# Estimates from a network trained on simulations for known or invented materials (not first-principles results)

compound  symmetry  system  functional  work function φ [eV]
(332) PdIrMg4 surface  No. 97  -  ML-r²SCAN+rVV10  3.85
SrAlSn  P63/mmc  (0001) surface  ML-r2SCAN  2.04
(001) Hf5Ca8C2N5 surface  No. 115  -  ML-LDA  3.24
(10-10) Hf6As surface  No. 162  -  ML-r2SCAN  3.60